Estimates, from a fitted model

compound | ML-estimated thermal expansion coefficient α [10⁻⁶ K⁻¹]
Li₂₄Si₁₃₆ (Fd3̄m, No. 227) 6.4
Ta₂V₂Ag₂O₁₁ 6.1
YHO₂ 10.5
L21 AlMn₂Ti 13.9
Co₂Si₂O₇ 7.5
YSbN₂O 8.8
In₁₂As₄S₁₃ 11.0
Sr₂FeH₆ 15.5
Ta₁.₉Nb₀.₁H₀.₉₄ 8.0
Ba₀.₀₅Sr₀.₉₅Al₂Ge₂O₈ 5.3
Cs₂NiP₄O₁₂ 16.5
Cs₂₄Ge₁₃₆ (Fd3̄m, No. 227) 14.7
SiTe2O5 11.3
NaBeN 17.1
Hf(SO₄)₂ (P2₁3, No. 198) 4.5
KYMo₂O₈ 14.3